| compound | space group | system | functional | remark | result |
|---|---|---|---|---|---|
| Li10Sc2Pa5Bi3O30 | I-4m2 | - | ML-DFT-r2SCAN | - | incompressibility 120 GPa |
| I in Co at 800 K | - | - | ML-DFT-r2SCAN | - | segregation free energy at grain boundaries (ΔF_seg) -1.25 eV |
| As2S3 | P21/c | N substitutional on S | an ML model of the study of a defect (r2SCAN+rVV10, against HSE06's band edges) | further charges may be stable | E_f(defect) at E_F = (E_V + E_C)/2 for the most favorable chemical potentials 2.47 eV |
| SrCa5O6 | C2/m | Li substitutional on Sr | ML-DD-RSH-CAM | further charges may be stable | (-1/0) thermodynamic transition level above the valence band edge 1.77 eV |
| NiMnVS4(101) slab | Imma | - | an ML model of the study of adsorption in HSE06 (starting from r2SCAN's structures) | - | energy of adsorption of CO from the Heyd–Scuseria–Ernzerhof (HSE06) functional -0.85 eV |
| SrLaCu5Ge2 | P4/mmm | - | ML-DFT-r2SCAN | - | plasma frequency ω_p 4.39 eV |
| TlMn2InCl6 | Pma2 | - | ML-r2SCAN+U+rVV10 | - | hole mass 2.62 m₀ |
| Ag2AlTe3 | Cc | - | ML-r2SCAN+rVV10 | - | plasma frequency ω_p 2.32 eV |
| CsBa2Cl5 | P21/c | - | ML-r2SCAN+rVV10 | - | hole mass 7.3 m₀ |
| K2CdTe8S3 | R-3 | - | ML-DFT-r2SCAN | - | ε_∞ (r2SCAN) 10.2 |
| Nb3I2N | I4/mmm | - | ML-DFT-r2SCAN | - | predicted bandgap energy 0.00 eV |
| CaH2At2 | C2/m | (010) surface, from the bulk band edges | ML-DFT-HSE06 | - | ionization potential 6.44 eV |
| MnSnO3 | Pnma | - | ML-DFT-HSE06 | - | predicted bandgap energy 2.39 eV |
| Ni(001)/rock salt-structured NaCl(110) | - | - | ML-r2SCAN+rVV10 | this method failed a lab check | work of separation 0.74 J/m^2 |
| KLuO2 | R-3m | (10-11) surface | ML-DFT-r2SCAN | - | surface formation energy 0.95 J/m^2 |
| MgTlSb | P4/nmm | - | ML-r2SCAN+rVV10 | - | CBM effective mass 0.231 m₀ |